Estimated by a model fitted to DFT

ML-estimated r2SCAN+rVV10 gives the cubic CaS(100)/cubic KCl(100) interface an interfacial work of separation of 0.26 J/m².

ML-estimated r2SCAN+rVV10 gives the tetragonal Y2BiO2(101)/α-Li3N(10-10) interface (remark: this method failed a lab check: work of separation) an interfacial work of separation of 1.55 J/m².

ML-estimated r2SCAN+rVV10 predicts that YTaO4(010) (M′-fergusonite structure) covered by Ru(0001) (remark: this method failed a lab check: a work of adhesion's change between two substrates) has an interfacial work of separation of 1 J/m².

ML-estimated r2SCAN+rVV10 predicts that the tetragonal AlInP2(100) [zincblende (110)]/sulvanite-type Cu3TaTe4(100) interface has an interfacial work of separation of 0.55 J/m².

ML-estimated r2SCAN+rVV10 gives the hexagonal C(0001)/cubic SrHg(111) interface an interfacial work of separation of 0.62 J/m².

ML-estimated r2SCAN+rVV10 predicts that the B2 VTc(111)/bcc Mo(110) interface has an interfacial work of separation of 4.95 J/m².

ML-estimated r2SCAN+rVV10 predicts that Cmcm ScGe(001) on Pm-3m LiTl(100) has an interfacial work of separation of 1.2 J/m².

ML-estimated r2SCAN+rVV10 gives the hexagonal SrAgP(10-10)/tetragonal Ba2ZrO4(001) interface an interfacial work of separation of 0.81 J/m².